Output of a DFT surrogate for real and hypothetical materials.

Formula; Symmetry; Functional; Result
CaRhGa4; Pmma; ML-r²SCAN; interband ε2 (5 eV) 7.78
hexagonal Al5Fe; P-62m, no. 189; ML-r²SCAN; highest plasma frequency 4.33 eV
triclinic B8H16Ir2N8Pt; P-1, no. 2; ML-r²SCAN+rVV10 shifted to the HSE06 gap; direct absorption at 589 nm 0.0 per μm
orthorhombic NbRbO3; Amm2, no. 38; ML-DD-r²SCANH with spin-orbit coupling; excess of the least direct gap over the band gap by DD-r2SCANH 0.818 eV